Crystal, Space group, Method, Imaginary part of the dielectric constant due to interband transitions at 1 eV
GaInIrLa, No. 160, ML-r²SCAN, 29.2
As7Sn2Sr3, No. 166, ML-r²SCAN, 18.8
Ge2NiSnSr3Zn2, No. 194, ML-r²SCAN, 15.4
Ba2LaPt, No. 65, ML-r2SCAN+rVV10, 24.5
CInTi2, No. 194, ML-r²SCAN, 24.1
AuCTiZr2, No. 123, ML-r²SCAN, 20.4
CHf2NNi2Y2, No. 99, ML-r²SCAN, 21.2
Ga5Pt2Ta10W3, No. 11, ML-r²SCAN, 39.9